Calculated results with some random noise added

[approximate DFT-HSE06] monoclinic HfO2 [P2_1/c, monoclinic], Mg-for-Hf substitution neighboring a Sr-for-Hf substitution (remark: Mg_Hf–Sr_Hf(-4) may not be converged): binding energy (positive if they attract) (Mg_Hf(-2) + Sr_Hf(-2) → Mg_Hf–Sr_Hf(-4)) = -1.07 eV
[approximate DFT-HSE06] alpha-Al2O3, C-for-O substitution neighboring a F-for-O substitution (remark: C_O–F_O(+5) may not be converged; C_O–F_O(+4) may not be converged; the host may rearrange around C_O–F_O(+5)): transition level above valence band (+5/+4) = 0.88 eV